melt-quenched amorphous Ti–Hf–Nb–O (18.8 at.% Ti, 12.6 at.% Hf, 1.7 at.% Nb and 66.9 at.% O) was studied in ML-r²SCAN (remark: a learned potential made the glass), where its DC dielectric constant equals 25. melt-quenched amorphous Al–Y–B–Si–O–N (16 at.% Al, 9.2 at.% Y, 8.8 at.% B, 6 at.% Si, 53.3 at.% O and 6.6 at.% N) was studied in ML-r²SCAN (remark: a learned potential made the glass), where its DC dielectric constant equals 9. Within ML-r²SCAN, melt-quenched amorphous Ta–Si–O (25.1 at.% Ta, 4.1 at.% Si and 70.8 at.% O) (remark: a learned potential made the glass) is found to have a DC dielectric constant of 16. Within ML-r²SCAN, melt-quenched amorphous Si–Y–Al–B–O–N (13.7 at.% Si, 12.9 at.% Y, 12.5 at.% Al, 3.9 at.% B, 28.5 at.% O and 28.5 at.% N) (remark: a learned potential made the glass) is found to have a DC dielectric constant of 12. Within ML-r²SCAN, melt-quenched amorphous AlGeTeSe (atomic ratio Al:Ge:Te:Se = 15:20:30:35) (remark: a learned potential made the glass) is found to have a DC dielectric constant of 15. Within ML-r²SCAN, melt-quenched amorphous Hf–Zr–Ti–La–O (18.8 at.% Hf, 6.7 at.% Zr, 6.4 at.% Ti, 1.7 at.% La and 66.4 at.% O) (remark: a learned potential made the glass) is found to have a DC dielectric constant of 22. melt-quenched amorphous B–Ta–Hf–O (14.4 at.% B, 13.7 at.% Ta, 5.4 at.% Hf and 66.6 at.% O) was studied in ML-r²SCAN (remark: a learned potential made the glass), where its DC dielectric constant equals 11. amorphous Ga21Zn13Te66 was studied in ML-r²SCAN (remark: a learned potential made the glass), where its DC dielectric constant equals 19. melt-quenched amorphous Al–P–Y–O (22.5 at.% Al, 9.1 at.% P, 4.7 at.% Y and 63.6 at.% O) was studied in ML-r²SCAN (remark: a learned potential made the glass), where its DC dielectric constant equals 8. melt-quenched amorphous Ti–Ta–O (19.4 at.% Ti, 11.9 at.% Ta and 68.7 at.% O) was studied in ML-r²SCAN (remark: a learned potential made the glass), where its DC dielectric constant equals 25. Within ML-r²SCAN, melt-quenched amorphous Al–Si–B–O (18.1 at.% Al, 14.8 at.% Si, 4.1 at.% B and 63 at.% O) (remark: a learned potential made the glass) is found to have a DC dielectric constant of 5.6. Within ML-r²SCAN, melt-quenched amorphous SiB:H (41 at.% Si, 52 at.% B and 7 at.% H, 2.212 g/cc) (remark: a learned potential made the glass) is found to have a DC dielectric constant of 18. Within ML-r²SCAN, melt-quenched amorphous Ta–Si–O–N (31.1 at.% Ta, 2.3 at.% Si, 34.6 at.% O and 31.9 at.% N) (remark: a learned potential made the glass) is found to have a DC dielectric constant of 24. Within ML-r²SCAN, melt-quenched amorphous Si–Ga–Al–O (21.7 at.% Si, 10.3 at.% Ga, 3.6 at.% Al and 64.3 at.% O) (remark: a learned potential made the glass) is found to have a DC dielectric constant of 5.5. Within ML-r²SCAN, melt-quenched amorphous Mg–P–O–N (51.5 at.% Mg, 1.1 at.% P, 34.2 at.% O and 13.3 at.% N) (remark: a learned potential made the glass) is found to have a DC dielectric constant of 11. melt-quenched amorphous Al–La–Hf–Zr–O (17.9 at.% Al, 11.1 at.% La, 7.3 at.% Hf, 1.9 at.% Zr and 61.8 at.% O) was studied in ML-r²SCAN (remark: a learned potential made the glass), where its DC dielectric constant equals 16. melt-quenched amorphous ZrBN (atomic ratio Zr:B:N = 71:17:12, 3.254 g/cc) was studied in ML-r²SCAN (remark: a learned potential made the glass), where its DC dielectric constant equals 17. melt-quenched amorphous Si–Y–Al–O–N (25.4 at.% Si, 10.2 at.% Y, 3.5 at.% Al, 40.2 at.% O and 20.7 at.% N) was studied in ML-r²SCAN (remark: a learned potential made the glass), where its DC dielectric constant equals 10. Within ML-r²SCAN, melt-quenched amorphous InSe (atomic ratio In:Se = 26:74) (remark: a learned potential made the glass) is found to have a DC dielectric constant of 17. melt-quenched amorphous Hf–Zr–O–N (37.2 at.% Hf, 2.4 at.% Zr, 23 at.% O and 37.5 at.% N) was studied in ML-r²SCAN (remark: a learned potential made the glass), where its DC dielectric constant equals 26. Within ML-r²SCAN, amorphous Sb23Ge7S43Se27 (remark: a learned potential made the glass) is found to have a DC dielectric constant of 15. Within ML-r²SCAN, melt-quenched amorphous Zr–Y–O–N (24.9 at.% Zr, 14 at.% Y, 41.5 at.% O and 19.5 at.% N) (remark: a learned potential made the glass) is found to have a DC dielectric constant of 25. Within ML-r²SCAN, melt-quenched amorphous Zr–Sn–Zn–O (13.7 at.% Zr, 12.5 at.% Sn, 10.7 at.% Zn and 63.1 at.% O) (remark: a learned potential made the glass) is found to have a DC dielectric constant of 18. amorphous Mg81Sn19 oxide was studied in ML-r²SCAN (remark: a learned potential made the glass), where its DC dielectric constant equals 12.